Machine-learning estimates, not calculations

surrogate DFT-HSE06 gives the lanthanum–tellurium complex (La<sub>Hf</sub>–Te<sub>O</sub>) in m-hafnium dioxide (remark: shallow levels aren't counted) an ε(+1/-1) − E<sub>v</sub> of 2.3 eV.
estimated DFT-HSE06 gives the gallium–iron complex (Ga<sub>Zr</sub>–Fe<sub>i</sub>) in monoclinic zirconium oxide in #14 (remark: shallow levels aren't counted) an ε(+3/+2) − E<sub>v</sub> of 0.29 eV.